Estimates, from a fitted model

ML-estimated static dielectric constant:
La$_2$MgMnO$_6$ (P2$_1$/c) = 22
CuBrF (P4/nmm) = 6.4
Br$_3$I$_4$InRb$_4$ = 6.0
Co$_{1.9}$Mn$_{0.1}$Te$_3$O$_8$ = 12
Ca$_2$S$_3$ (P2$_1$/c) = 11
CsNd$_{0.8}$Sm$_{0.2}$Ta$_2$O$_7$ = 41
barium diselenite (BaSe$_2$O$_5$) (P$\bar{1}$) = 11
Br$_9$Na$_3$Sb$_2$ = 14
Ba$_3$CuO$_9$Ta$_2$ = 27
Bi$_2$Ca$_2$Cu$_2$Nb$_4$O$_{17}$ = 43
BaBiGaO$_4$ = 17
Co0.9Ni0.1F2 = 5.6
LiGe3HPb2O9 = 18
LaNaO$_7$Ta$_2$ = 43
LuMnO$_{19}$P$_7$Zn$_3$ = 6.8
LiH$_4$C$_4$ClO$_5$ = 4.3